ML-r2SCAN with hybrid band edges gives the Pr₀.₇Sr₀.₃O₁.₃₅–GaN interface (remark: a learned potential made the glass; this method failed a lab check; 4f levels left out) a CBO (Pr₀.₇Sr₀.₃O₁.₃₅ relative to GaN) of 1.35 eV.
ML-r2SCAN with hybrid band edges gives the Ac₀.₉B₀.₁O₁.₅–GaN interface (remark: a learned potential made the glass; this method failed a lab check) a CBO (Ac₀.₉B₀.₁O₁.₅ relative to GaN) of 1.49 eV.
ML-r2SCAN with hybrid band edges predicts that the ScO₁.₂₉N₀.₁₄–InAlAs₂ interface (remark: a learned potential made the glass; this method failed a lab check) has a CBO (Sc₁O₁.₂₉N₀.₁₄ relative to InAlAs₂) of 1.65 eV.
ML-r2SCAN with hybrid band edges gives the Zn₀.₇Si₀.₃O₁.₃–GaN interface (remark: a learned potential made the glass; this method failed a lab check) a CBO (Zn₀.₇Si₀.₃O₁.₃ relative to GaN) of 0.96 eV.
ML-r2SCAN with hybrid band edges gives the Ba₀.₆Si₀.₄O₁.₄–1L-MoS₂ interface (remark: a learned potential made the glass; this method failed a lab check) a CBO (Ba₀.₆Si₀.₄O₁.₄ relative to MoS₂) of 3.64 eV.
ML-r2SCAN with hybrid band edges gives the TiZrO₄–SiGe₃ interface (remark: a learned potential made the glass; this method failed a lab check) a CBO (TiZrO₄ relative to SiGe₃) of 1.12 eV.
ML-r2SCAN with hybrid band edges gives the Mg₀.₆Hf₀.₄O₀.₈₅N₀.₃₇–GaN interface (remark: a learned potential made the glass; this method failed a lab check) a CBO (Mg₀.₆Hf₀.₄O₀.₈₅N₀.₃₇ relative to GaN) of 0.96 eV.
ML-r2SCAN with hybrid band edges predicts that the Ge₀.₆B₀.₄O₁.₈–4H-SiC interface (remark: a learned potential made the glass; this method failed a lab check) has a CBO (Ge₀.₆B₀.₄O₁.₈ relative to 4H-SiC) of 1.13 eV.